This document contains no calculations or measurements, only machine-learned estimates of what each named method would give. Some random noise has been added.

For the Fe_i–Na_In center in zinc-blende indium(III) phosphide (F-43m), the ML-predicted HSE E_bind (energy released on pairing) for neutral pair from neutral constituents is 2.3 eV.
When a film of NiAl(110) on Si-ended CoSi(111) (FeSi structure) with 6.8e14 H atoms per square centimetre at the interface (remark: not checked against measurements) is treated with ML-predicted r²SCAN, the relaxed work of separation (impurity left on the energetically preferred surface) is about 1.7 J/m².
Next is B at an interstitial site at the junction of TaGe2 (CrSi2 type) and Si(100) (remark: an idealized interface), where ML-predicted r²SCAN puts the segregation energy (minimum dopant energy over interface sites minus its energy within the semiconductor) at -3.20 eV.
The ML-predicted HSE binding energy (energy cost of separating the pair) for neutral pair from neutral constituents for the P_Ti–Hf_Ti center in rutile (titanium(IV) oxide) is about 1.2 eV.
Checked the ML-predicted r²SCAN interfacial work of separation for an interface holding 1.1e15 atoms/cm² of C between Sb(0001) and Mo-ended Mo3Si(001) (A15 structure) (remark: not checked against measurements) and got 0.5 J/m².
Question: For molybdenum at the zirconium position next to a scandium interstitial in zircon-type ZrSiO4, what is the binding energy (energy released on pairing) for neutral pair from neutral constituents in ML-predicted HSE? Answer: 5.0 eV.
Within the ML-predicted r²SCAN approximation, the relaxed work of adhesion for Ni(111) on ZnTiO3(0001) (ilmenite structure) with 4.5 Cr atoms per square nanometre between them (remark: not checked against measurements) takes the value about 2.3 J/m².
If you need the separation energy per unit area (after relaxation, impurity kept on the side that minimizes the energy) for the Bi(0001)/V-ended VB2(0001) (aluminium diboride structure) stack with H at a dose of 9.7e14 cm^-2 between the layers (remark: this method has passed no lab check, and failed one on pairs that react), ML-predicted r2SCAN+rVV10 gives 0.72 J/m².
The binding energy (positive if they attract) (between neutral defects) that ML-predicted HSE assigns to Ba on Ge's site next to C on Ge's site in diamond-cubic Ge (Fd-3m) is about 1.4 eV.
Checked the ML-predicted r²SCAN minimum segregation energy (interface minus semiconductor interior, at the most favourable site) for VSi2 on Ge(111) with the F_i defect at the interface (remark: an idealized interface) and got -1.1 eV.
In ML-predicted HSE, the binding energy for neutral defects (positive = bound) associated with the arsenic–cadmium complex (As$_\text{O}$–Cd$_\text{Si}$) in alpha-quartz SiO$_2$ (#154) is 5.3 eV.
We consider the W-C pair (W_i–C_i) in 3C-gallium phosphide, for which the ML-predicted HSE E_bind (> 0 is attractive) for neutral pair from neutral constituents is 2.9 eV.
In the case of the interface between Au(111) and Ta3N5(011) (pseudobrookite structure) containing F at 0.93 monolayer coverage (remark: not checked against measurements), the relaxed work of adhesion from ML-predicted r²SCAN is about 0.2 J/m².
